Machine-learning estimates for materials that may not exist (not first-principles results).

Within ML-r²SCAN, the (110) facet of Ta2P5 (space group No. 127) is found to have a work function of 4.77 eV.
The (103) facet of Mg2BaAs2 (space group No. 139) (from the bulk band edges) was studied in ML-HSE, where its E_vac − E_VBM equals 3.97 eV.
Within ML-r²SCAN, the (112) facet of ZnK3Br5 (space group No. 140) is found to have an E_vac − E_VBM of 5.93 eV.
a film of Ti5Al2C3 (0001) on cubic C (110) was studied in ML-r²SCAN+rVV10 with HSE06 band edges (remark: this method failed a lab check), where its n-type Schottky barrier height equals 4.47 eV.
TiAs2Se4S2 (space group P3m1) was studied in ML-r²SCAN+rVV10, where its formation energy per atom equals -0.46 eV atom⁻¹.
Within ML-r²SCAN+rVV10 with HSE06 band edges, a film of Ru (0001) on TiO2 (001) (anatase structure) is found to have an n-type Schottky barrier height of 0.42 eV.
Within ML-r²SCAN, NbY on amorphous HfO2 (remark: a learned potential made the glass) is found to have an unrelaxed work of adhesion of 3.54 J m⁻².
TiCdGa2Sn2O10 (space group Fd-3m) was studied in ML-HSE, where its ε_∞ equals 4.09.